Machine-learning estimates, not calculations

* Fe3Si(100) [Fm-3m] covered by MoP(10-10) [P-6m2]: surrogate r2SCAN+rVV10 work of interfacial separation 4.22 J/m2
* Fe2B(001) [I4/mcm] covered by NiSi(001) [Pnma]: surrogate r2SCAN+rVV10 work of interfacial separation 3.91 J/m2
* Li(110) [Im-3m] covered by TbHg(111) [Pm-3m]: surrogate r2SCAN+rVV10 work of interfacial separation 1.48 J/m2
* MoC(10-10) [P-6m2] covered by NdSe(100) [Fm-3m]: surrogate r2SCAN+rVV10 work of interfacial separation 2.46 J/m2